Machine-learning estimates, not calculations

At the estimated HSE06 level, Zn substituting for Ti and Si at a site normally held by O side by side in anatase TiO2 (remark: shallow levels aren't counted) shows a transition level below conduction band (0/-2) of 0.33 eV. At the ML-predicted HSE06 level, fluorine in place of one nitrogen atom beside substitutional arsenic on the gallium sublattice in alpha-GaN (remark: shallow levels aren't counted) shows a transition level below conduction band (+4/+2) of 2.52 eV. According to ML-predicted HSE06, the Cd-on-Sn substitution directly beside the V_Sn defect in rutile SnO2 (remark: shallow levels aren't counted) has an energy of the 0/-1 transition below the conduction band bottom of 1.44 eV. According to estimated HSE06, Be on Hf's site next to interstitial Li in polar orthorhombic HfO2 (remark: shallow levels aren't counted) has a transition level below conduction band (-1/-3) of 0.09 eV. According to ML-HSE06, a complex of a C atom at an interstitial site and interstitial K in zinc-blende GaP (space group F-43m) (remark: shallow levels aren't counted) has a transition level below conduction band (+2/+1) of 2.09 eV.